Estimated by a model fitted to DFT

ML-r²SCAN+rVV10 gives the FeSe2(101)/HgF2(110) interface a work of separation of 1.14 J/m². ML-r²SCAN+rVV10 gives the TiAl3(001)/RbPrSe2(10-14) interface (remark: this method failed a lab check: work of separation) a work of separation of 0.97 J/m². ML-r²SCAN+rVV10 gives the TaAs2(20-1)/NaInSe2(11-20) interface (remark: this method failed a lab check: work of separation) a work of separation of 0.8 J/m². ML-r²SCAN+rVV10 predicts that the Pd13Te3(111)/LaRh2(111) interface has a work of separation of 3.68 J/m². ML-r²SCAN+rVV10 gives the rhombohedral InSe(0001)/HgF2(111) interface a work of separation of 0.53 J/m². ML-r²SCAN+rVV10 gives Pm-3m FeCo(110) on P42/mnm SnO2(100) (remark: this method failed a lab check: work of separation) a work of separation of 2.73 J/m². ML-r²SCAN+rVV10 gives the BiOBr(001)/RbH(100) interface a work of separation of 0.23 J/m². ML-r²SCAN+rVV10 gives the Ti3O(0001)/FeAs2(010) interface (remark: this method failed a lab check: work of separation) a work of separation of 4.14 J/m². ML-r²SCAN+rVV10 predicts that the CaAg(111)/ScAl3(110) interface has a work of separation of 1.68 J/m². ML-r²SCAN+rVV10 predicts that the CuAl2(101)/MnAs(10-10) interface has a work of separation of 1.64 J/m². ML-r²SCAN+rVV10 predicts that the Cu2GeS3(010)/PbSe(110) interface has a work of separation of 0.53 J/m². ML-r²SCAN+rVV10 predicts that Pm-3n V3Ge(100) on Immm Rb2PtS2(011) (remark: this method failed a lab check: work of separation) has a work of separation of 1.01 J/m².